YTiCu [C2/m] was studied in ML-DFT-r2SCAN, where its CIELAB lightness equals 79.7. Within ML-DFT-r2SCAN, La2TaPd3Si4 [P1] is found to have a CIELAB lightness of 75.7. Y₄Fe₂O [Pnnm] was studied in ML-r²SCAN+rVV10, where its CIELAB lightness equals 75.5. Within ML-DFT-r2SCAN, NaLi₃Zr₂₀Hg₃Pb₉ [P6₃/mcm] is found to have a CIELAB lightness of 75.2. Ti₃Pt₂AuAl₃ [P3̄m1] was studied in ML-DFT-r2SCAN, where its CIELAB lightness equals 78.6. Sr₃CaRe₃Bi₈Pt₄ [R3m] was studied in ML-DFT-r2SCAN, where its CIELAB lightness equals 75.6. MgZrTaNi2 [I4/mmm] was studied in ML-DFT-r2SCAN, where its CIELAB lightness equals 77.0. NaPb₃₁Se₃₂ [Pm3̄m] was studied in ML-r²SCAN+rVV10, where its CIELAB lightness equals 77.3. Nb₃Sb₃Ir₂ [R32] was studied in ML-DFT-r2SCAN, where its CIELAB lightness equals 78.2. Within ML-DFT-r2SCAN, Ca3Zn9Mg2 [Immm] is found to have a CIELAB lightness of 87.2. V2Fe6SiW2Au [P4/mmm] was studied in ML-DFT-r2SCAN, where its CIELAB lightness equals 79.5. Ti₈ZnGaCu₅Ag₅ [R3m] was studied in ML-DFT-r2SCAN, where its CIELAB lightness equals 77.8.